Estimates for ideal, clean interfaces

Fd-3m HfMo2(110) on P63/mmc Ti(10-11) / ML-r2SCAN+rVV10 / work per unit area to separate the interface into two free surfaces 4.82 J/m2
Ce(111) on a NbB(010) (CrB type) substrate / ML-r2SCAN+rVV10 (remark: this method has passed no lab check, and failed one on pairs that react) / reversible work per unit area to separate the interface into two free surfaces 3.42 J/m2
cubic TmMg(100)/η′-Cu6Sn5(001) / ML-r2SCAN+rVV10 / work per unit area to separate the interface into two free surfaces 2.92 J/m2
tetragonal CdSnP2(101)/trigonal Te(10-10) / ML-r2SCAN+rVV10 / work per unit area to separate the interface into two free surfaces 0.57 J/m2
cubic ZrO2(111)/cubic K2PtCl6(111) / ML-r2SCAN+rVV10 / work per unit area to separate the interface into two free surfaces 0.45 J/m2
P63/mmc CuAlO2(10-10) on Fm-3m RbF(100) / ML-r2SCAN+rVV10 / work per unit area to separate the interface into two free surfaces 0.28 J/m2
Pnma BaH2(001) on Fm-3m GeTe(100) / ML-r2SCAN+rVV10 / work per unit area to separate the interface into two free surfaces 0.63 J/m2
hexagonal Co(0001)/B2 VTc(110) / ML-r2SCAN+rVV10 / work per unit area to separate the interface into two free surfaces 4.97 J/m2
hexagonal MgB2(10-10)/TiO2(100) [P4_2/mnm] / ML-r2SCAN+rVV10 (remark: this method failed a lab check: work of separation) / work per unit area to separate the interface into two free surfaces 2.06 J/m2
tetragonal CuAl2(110)/hexagonal MoSe2(0001) / ML-r2SCAN+rVV10 (remark: this method failed a lab check: work of separation) / work per unit area to separate the interface into two free surfaces 0.52 J/m2
Fm-3m Al(100) on P4132 Ta3Al2C(100) / ML-r2SCAN+rVV10 / work per unit area to separate the interface into two free surfaces 3.43 J/m2
tetragonal AuI(001)/rhombohedral Al2O3(0001) / ML-r2SCAN+rVV10 / work per unit area to separate the interface into two free surfaces 0.39 J/m2
orthorhombic HfTe5(010)/rhombohedral MgAl2Se4(0001) / ML-r2SCAN+rVV10 (remark: this method failed a lab check: work of separation) / work per unit area to separate the interface into two free surfaces 0.2 J/m2
TaN(10-10) [P-6m2]/rhombohedral NaYS2(10-14) / ML-r2SCAN+rVV10 (remark: this method failed a lab check: work of separation) / work per unit area to separate the interface into two free surfaces 0.46 J/m2
Be(0001) on a SnO2(100) (rutile type) substrate / ML-r2SCAN+rVV10 (remark: this method failed a lab check: a work of adhesion's change between two substrates) / reversible work per unit area to separate the interface into two free surfaces 3.05 J/m2
fcc Pb(100)/tetragonal Ca4Sb2O(001) / ML-r2SCAN+rVV10 (remark: this method failed a lab check: work of separation) / work per unit area to separate the interface into two free surfaces 0.58 J/m2